Machine-learning estimates, not calculations

* hexagonal Nb<sub>3</sub>S<sub>4</sub>(10-10)/orthorhombic ScAlN<sub>2</sub>(110) [wurtzite (10-10)] interface: ML-predicted r2SCAN+rVV10 (remark: this method failed a lab check: work of separation) work of separation per unit area 1.99 J m-2
* orthorhombic CrB(010)/α-Tl(10-11) interface: ML-predicted r2SCAN+rVV10 work of separation per unit area 2.13 J m-2
* cubic CoSi(100)/A15 Cr<sub>3</sub>Si(110) interface: ML-predicted r2SCAN+rVV10 work of separation per unit area 4.68 J m-2
* orthorhombic Si<sub>2</sub>N<sub>2</sub>O(110)/SnSe(100) (Pnma) interface: ML-predicted r2SCAN+rVV10 work of separation per unit area 1.06 J m-2
* CsCl-type TiRe(111)/face-centered cubic Rh(111) interface: ML-predicted r2SCAN+rVV10 work of separation per unit area 5.13 J m-2
* rhombohedral LiPb(10-11)/hexagonal V<sub>2</sub>AlC(0001) interface: ML-predicted r2SCAN+rVV10 work of separation per unit area 2.81 J m-2
* tetragonal Mo<sub>2</sub>N(100)/face-centered cubic Au(110) interface: ML-predicted r2SCAN+rVV10 work of separation per unit area 2.76 J m-2
* cubic ThN(100)/cubic CsCl(100) interface: ML-predicted r2SCAN+rVV10 (remark: this method failed a lab check: work of separation) work of separation per unit area 0.52 J m-2